Surrogate-model predictions

[ML-estimated r²SCAN+rVV10] monoclinic TaAs2(20-1)/tetragonal BaTe2(112) stack (remark: this method failed a lab check: work of separation): separation work = 1.01 J m⁻²
[ML-estimated r²SCAN+rVV10] cubic Ir(110)/emplectite BiCuS2(001) stack (remark: this method failed a lab check: work of separation): separation work = 2.47 J m⁻²
[ML-estimated r²SCAN+rVV10] cubic NdB6(111)/rhombohedral B(10-11) stack (remark: this method failed a lab check: work of separation): separation work = 2.39 J m⁻²
[ML-estimated r²SCAN+rVV10] tetragonal TaRu(101)/cubic Ca(100) stack: separation work = 2.16 J m⁻²
[ML-estimated r²SCAN+rVV10] cubic LuRh2(110)/cubic CeO2(110) stack (remark: this method failed a lab check: work of separation): separation work = 2.37 J m⁻²
[ML-estimated r²SCAN+rVV10] Bi(0001)/NaTaO3(010) (orthorhombic perovskite type) interface (remark: this method failed a lab check: a work of adhesion's change between two substrates): ideal work of separation (W_sep) = 0.33 J m⁻²
[ML-estimated r²SCAN+rVV10] I-42d CuInSe2(110) on Fd-3m Ge(100): separation work = 0.89 J m⁻²
[ML-estimated r²SCAN+rVV10] cubic RbAu(110)/cubic K2PtCl6(110) stack: separation work = 0.59 J m⁻²